Within ML-DFT-r2SCAN, monoclinic C$_4$S$_6$ (space group P2$_1$/c) is found to have an electron effective mass m* of 2.28 m₀.
tetragonal YBiOTe$_2$ (space group P4/nmm) was studied in ML-r²SCAN+rVV10, where its electron effective mass m* equals 0.182 m₀.
tetragonal Li$_2$ThCl$_6$ (space group P4$_2$/mnm) was studied in ML-DFT-r2SCAN, where its electron effective mass m* equals 17.2 m₀.
Within ML-DFT-r2SCAN, orthorhombic Bi$_2$CuScS$_5$ (space group Cmc2$_1$) is found to have an electron effective mass m* of 0.51 m₀.
Within ML-r²SCAN+rVV10, rhombohedral KNa$_2$ScF$_6$ (space group R3m) is found to have an electron effective mass m* of 4.0 m₀.
tetragonal NaSr$_2$NSe (space group P4/mmm) was studied in ML-DFT-r2SCAN, where its electron effective mass m* equals 0.268 m₀.
Within ML-r²SCAN+rVV10, trigonal AlSH$_2$ (space group P3m1) is found to have an electron effective mass m* of 0.52 m₀.
orthorhombic TlYAg$_2$S$_3$ (space group Pnma) was studied in ML-DFT-r2SCAN, where its electron effective mass m* equals 0.60 m₀.
Ba2TiSe4 (space group Pnma) was studied in ML-r²SCAN+rVV10, where its electron effective mass m* equals 1.41 m₀.
K3CaZn2F9 (space group P-3m1) was studied in ML-DFT-r2SCAN, where its electron effective mass m* equals 0.54 m₀.
Within ML-DFT-r2SCAN, orthorhombic BaY$_4$HgTe$_3$O$_6$ (space group C222$_1$) is found to have an electron effective mass m* of 0.60 m₀.
Li2TcCl6 (space group R-3) was studied in ML-r²SCAN+rVV10, where its electron effective mass m* equals 6.2 m₀.
Within ML-DFT-r2SCAN, cubic Ba$_2$NdRuO$_6$ (space group Fm$\bar{3}$m) is found to have an electron effective mass m* of 0.76 m₀.
triclinic C$_{18}$H$_{14}$N$_2$O$_4$S (space group P$\bar{1}$) was studied in ML-r²SCAN+rVV10, where its electron effective mass m* equals 8.5 m₀.
Within ML-r²SCAN+rVV10, Ga2C4O10(O2) (space group P-1) is found to have an electron effective mass m* of 7.8 m₀.
FrK2Br3 (space group P3112) was studied in ML-r²SCAN+rVV10, where its electron effective mass m* equals 0.38 m₀.